These calculated values have been blurred a little, so none is exact

According to approximate HSE06, a vacancy of O next to interstitial H in o-HfO2 in Pca21 has a binding energy associated with v_O(+2) + H_i(+1) → v_O–H_i(+3) of -0.3 eV.